Estimates, from a fitted model

Each compound, then its ML-estimated bandgap [eV]
InP0.8Sb0.2, 0.91
Lu2Ti4Bi2PbO16, 3.09
LiTbNd4Te6Se2, 1.09
BN0.99S0.01, 5.95
BaRu0.7Ti0.3O3, 0.50
Pnma CsPb0.78Sn0.22I3, 1.51
Sb1.97Ni0.03O3, 3.08
InSb2Te4Br, 0.79
BaCu1.8Ag0.2GeS4, 2.50
AlLa4AsS9, 2.39
In2Te0.03Se2.97, 1.70
NbAgS2O7, 3.01
Sn0.7Ge0.3Se2, 1.69
Rb2PdCl5.8F0.2, 1.93
BiSeBr0.96Cl0.04, 1.52
MnLu2SrO6, 2.00
Gd2ZnIrO6, 1.10
NaTbAs0.08P3.92O12, 7.10
KMo2NbO9, 3.08
Ce2S4Sr, 2.10
I-43d Eu2.92Hg0.08Ag2Sn2Se8, 1.78
Sm2P3H5Se10, 2.16
Al2Se2S7, 2.34
Sc2ZnSe1.94S2.06, 1.67
Pbca Cd0.9Zn0.1Sb, 0.49
R-3m AgScS2, 2.12
Ba3Er1.95Tm0.05P4S16, 3.28
Zn0.89Hg0.11S, 2.80
YN5C3, 4.39
Pb0.5Sn0.5SO3, 3.93
In2PdAg2Rb2Se7, 1.45
Ba0.98Ca0.02SbCuSe3, 1.48